Rough figures, taken from calculations and perturbed at random.

Estimated hole barrier for P6_3/mmc V2AlC(0001) on a F-43m ZrCoBi(110) substrate (remark: this method failed a lab check: a barrier's change between two metals on one substrate) (approximate r2SCAN+rVV10 with HSE06 band edges): 0.7 eV.
Within approximate r2SCAN (Ansatz, unrelaxed), the shift of the electron barrier for P_Ge on the film side of the a-Ti0.50(Si,Ge)0.50/Si0.5Ge0.5 contact (sample 4, site 3, neighbors: 4 Ti + 2 Ge + 1 Si) comes to 0.0 eV.
For the Cu interstitial at the interface between Si0.75Ge0.25 and the Si(001) substrate (at a coverage of 0.84 × 10¹⁴ atoms cm⁻²) (remark: the alloy is an ordered stand-in), we find the approximate r²SCAN segregation energy (from the interior of Si) to be about 0.0 eV.
For reference, the approximate r²SCAN lowest energy found relative to the nearest pair (charge +2, 4.28 Å apart) for a defect pair of an oxygen monovacancy and tin at the hafnium position (V_O–Sn_Hf) in monoclinic HfO2 is 0.31 eV.
When Cu on Zn's site next to interstitial Li in wurtzite ZnO (P63mc) is treated with approximate HSE, the binding energy (positive if they attract) (between neutral defects) is about 0.71 eV.
The approximate r2SCAN+rVV10 with HSE06 band edges functional places the hole barrier for Im-3m V(111) on a P-3m1 SrZn2P2(0001) substrate (remark: this method failed a lab check: a barrier's change between two metals on one substrate) at about 1.4 eV.
